Be3 Cd1 Te4 (space group R3m, No. 160), Cd vacancy (V(Cd)) diffusion, ion charge: 2, path: the easiest
functional: ML-r²SCAN on a learned potential's paths
activation energy for migration: 0.83 eV

In1 Li6 N3 (space group P-1, No. 2), In vacancy (V(In)) diffusion, ion charge: 3, path: the easiest
functional: ML-HSE06 on a learned potential's paths
activation energy for migration: 1.29 eV

Ag1 Hg1 I1 Te1 (space group Pmma, No. 51), diffusion of interstitial Ag, ion charge: 1, path: the easiest
functional: ML-r²SCAN+rVV10 on a learned potential's paths
activation energy for migration: 0.12 eV

Ag1 Ca1 Sc1 Se1 Te2 (space group Cmcm, No. 63), diffusion of interstitial Ag, ion charge: 1, path: the easiest
functional: ML-r²SCAN+rVV10 on a learned potential's paths
activation energy for migration: 0.31 eV

Be1 Li4 O4 Zn1 (space group I-42m, No. 121), Be vacancy (V(Be)) diffusion, ion charge: 3, path: the easiest
functional: ML-HSE06 on a learned potential's paths
activation energy for migration: 1.81 eV

Ba3PdAu3 (space group Imm2), Pd migration by the vacancy mechanism, path: the easiest
functional: ML-r²SCAN on a learned potential's paths
activation energy for migration: 1.23 eV

Ba2 N3 P1 (space group P-1, No. 2), P vacancy (V(P)) diffusion, ion charge: 3, path: the easiest
functional: ML-HSE06 on a learned potential's paths
activation energy for migration: 2.08 eV

Al7 Mg1 (space group P-43m, No. 215), Al vacancy (V(Al)) diffusion, path: the easiest
functional: ML-r²SCAN on a learned potential's paths
activation energy for migration: 0.61 eV

Cl1 I4 Na1 O4 W2 (space group Cc, No. 9), Cl vacancy (V(Cl)) diffusion, path: the easiest
functional: ML-r²SCAN on a learned potential's paths
activation energy for migration: 0.91 eV

Al4 Co1 (space group Im-3m, No. 229), diffusion of interstitial Al, path: the easiest
functional: ML-r²SCAN on a learned potential's paths
activation energy for migration: 0.40 eV

MnGe2 (space group Cmcm), Ge migration by the interstitial mechanism, path: the easiest
functional: ML-r²SCAN on a learned potential's paths
activation energy for migration: 0.31 eV

Hf1 In1 P1 Se6 (space group P21/c, No. 14), Hf vacancy (V(Hf)) diffusion, ion charge: 2, path: the easiest
functional: ML-r²SCAN on a learned potential's paths
activation energy for migration: 1.35 eV

Al1 C1 Co2 Y1 (space group Cmcm, No. 63), Co vacancy (V(Co)) diffusion, path: the easiest
functional: ML-r²SCAN on a learned potential's paths
activation energy for migration: 1.93 eV

BaSi4O9 (space group P-6c2), Ba migration by the interstitial mechanism, charge: 2, path: the easiest
functional: ML-r²SCAN on a learned potential's paths
activation energy for migration: 3.58 eV

As1 O6 Sc1 W1 (space group P-31c, No. 163), Sc vacancy (V(Sc)) diffusion, ion charge: 3, path: the easiest
functional: ML-HSE06 on a learned potential's paths
activation energy for migration: 2.34 eV

Mo3 P1 (space group Pm-3n, No. 223), Mo vacancy (V(Mo)) diffusion, path: the easiest
functional: ML-r²SCAN on a learned potential's paths
activation energy for migration: 1.64 eV

O1 Rb5 Tl3 (space group Cmcm, No. 63), O vacancy (V(O)) diffusion, ion charge: -2, path: the easiest
functional: ML-r²SCAN on a learned potential's paths
activation energy for migration: 1.26 eV

Ba2 Po4 Si1 (space group P21/m, No. 11), Ba vacancy (V(Ba)) diffusion, ion charge: 2, path: the easiest
functional: ML-HSE06 on a learned potential's paths
activation energy for migration: 0.77 eV

BaAl2ZrO6 (space group C2/c), O migration by the vacancy mechanism, charge: -2, path: the easiest
functional: ML-r²SCAN on a learned potential's paths
activation energy for migration: 0.69 eV

In1 Pb1 Te2 (space group P4/mmm, No. 123), In vacancy (V(In)) diffusion, ion charge: 2, path: the easiest
functional: ML-HSE06 on a learned potential's paths
activation energy for migration: 1.06 eV

As1 Ge2 Hg2 P3 (space group C2, No. 5), diffusion of interstitial Hg, ion charge: 2, path: the easiest
functional: ML-r²SCAN on a learned potential's paths
activation energy for migration: 0.54 eV

Al1 As2 Ga1 (space group I-42d, No. 122), Al vacancy (V(Al)) diffusion, ion charge: 3, path: the easiest
functional: ML-HSE06 on a learned potential's paths
activation energy for migration: 1.89 eV

Nb1 Pt3 Si3 Ti1 V1 (space group Cm, No. 8), Si vacancy (v(Si)) diffusion, path: the easiest
functional: ML-r²SCAN on a learned potential's paths
activation energy for migration: 1.27 eV

Ba2 F2 Mn2 O1 Se2 (space group I4/mmm, No. 139), diffusion of interstitial Ba, ion charge: 2, path: the easiest
functional: ML-r²SCAN on a learned potential's paths
activation energy for migration: 0.73 eV